{"formula": "KEu2Cl6", "sg": "P-31m", "xc": "ML-r2SCAN+rVV10", "cohesive energy [eV per atom]": 4.01}
{"formula": "CuC6N2H16Br4", "sg": "P-1", "xc": "ML-DFT-r2SCAN", "cohesive energy [eV per atom]": 3.78}
{"formula": "CaLaY3Co16Cu3", "sg": "P4mm", "xc": "ML-DFT-r2SCAN", "cohesive energy [eV per atom]": 4.47}
{"formula": "C9H9CrNP7", "sg": "Cc", "xc": "ML-r2SCAN+rVV10", "cohesive energy [eV per atom]": 4.57}
{"formula": "Ta2Nb3Si", "sg": "R-3m", "xc": "ML-DFT-r2SCAN", "cohesive energy [eV per atom]": 6.90}
{"formula": "Ca2CuGe2", "sg": "P4/mbm", "xc": "ML-DFT-r2SCAN", "cohesive energy [eV per atom]": 3.66}
{"formula": "Hf2Al8Rh", "sg": "Amm2", "xc": "ML-DFT-r2SCAN", "cohesive energy [eV per atom]": 4.75}
{"formula": "Pt5Si3", "sg": "Pbam", "xc": "ML-DFT-r2SCAN", "cohesive energy [eV per atom]": 5.91}
{"formula": "Y11ZnBiP5Se3", "sg": "R3m", "xc": "ML-r2SCAN+rVV10", "cohesive energy [eV per atom]": 5.35}
{"formula": "ScZrC2", "sg": "R-3m", "xc": "ML-DFT-r2SCAN", "cohesive energy [eV per atom]": 6.88}
{"formula": "Ca2Rh5ZnB2", "sg": "P4/mbm", "xc": "ML-DFT-r2SCAN", "cohesive energy [eV per atom]": 5.12}
{"formula": "Ba2MnSn3", "sg": "Fmmm", "xc": "ML-DFT-r2SCAN", "cohesive energy [eV per atom]": 3.44}
{"formula": "La2Ag3AuZn4", "sg": "P-4m2", "xc": "ML-DFT-r2SCAN", "cohesive energy [eV per atom]": 2.86}
{"formula": "C15H8OCl4", "sg": "P1", "xc": "ML-DFT-r2SCAN", "cohesive energy [eV per atom]": 5.11}
{"formula": "CaMn4Fe3CuPt5", "sg": "Cmmm", "xc": "ML-DFT-r2SCAN", "cohesive energy [eV per atom]": 4.82}
{"formula": "Mo2ReIr2Ga3", "sg": "P3m1", "xc": "ML-DFT-r2SCAN", "cohesive energy [eV per atom]": 5.42}
{"formula": "LiBI4", "sg": "P-1", "xc": "ML-r2SCAN+rVV10", "cohesive energy [eV per atom]": 2.78}
{"formula": "Cu2HfO6", "sg": "P-4b2", "xc": "ML-DFT-r2SCAN", "cohesive energy [eV per atom]": 4.79}
{"formula": "Sr9Ca2Sc4V5Hg2", "sg": "P-3m1", "xc": "ML-DFT-r2SCAN", "cohesive energy [eV per atom]": 2.79}
{"formula": "Nb4SnGeB2", "sg": "P-6m2", "xc": "ML-DFT-r2SCAN", "cohesive energy [eV per atom]": 6.19}
{"formula": "Na2Hf(PO4)2", "sg": "P-3", "xc": "ML-DFT-r2SCAN", "cohesive energy [eV per atom]": 5.73}
{"formula": "LiMg4V3O12", "sg": "I-42d", "xc": "ML-DFT-r2SCAN", "cohesive energy [eV per atom]": 5.62}
{"formula": "UIr3Au2", "sg": "Cmmm", "xc": "ML-DFT-r2SCAN", "cohesive energy [eV per atom]": 5.93}
{"formula": "Ca2ZrCuPd4", "sg": "P1", "xc": "ML-DFT-r2SCAN", "cohesive energy [eV per atom]": 4.35}